Learned estimates of DFT results (not calculations)

[ML-r2SCAN meta-GGA] IrPtCa2O6 (space group No. 12) (remark: without LO-TO splitting): top zone-centre optical mode = 700 cm^-1
[ML-r2SCAN meta-GGA] In2Y5Ge (space group No. 166) (remark: without LO-TO splitting): top zone-centre optical mode = 193 cm^-1
[ML-r2SCAN meta-GGA] ScSiO3 (space group P21/c) (remark: without LO-TO splitting): top zone-centre optical mode = 1019 cm^-1
[ML-r2SCAN+U] Co2CdBa3O6 (space group No. 5) (remark: without LO-TO splitting): top zone-centre optical mode = 614 cm^-1
[ML-r2SCAN meta-GGA] AlSBr (space group P42/mmc) (remark: without LO-TO splitting): top zone-centre optical mode = 493 cm^-1
[ML-r2SCAN meta-GGA] MgY3O (space group No. 221) (remark: without LO-TO splitting): top zone-centre optical mode = 355 cm^-1
[ML-r2SCAN meta-GGA] Al2CoSi2 (space group No. 12) (remark: without LO-TO splitting): top zone-centre optical mode = 441 cm^-1
[ML-r2SCAN+rVV10] SbP3 (space group No. 6) (remark: without LO-TO splitting): top zone-centre optical mode = 441 cm^-1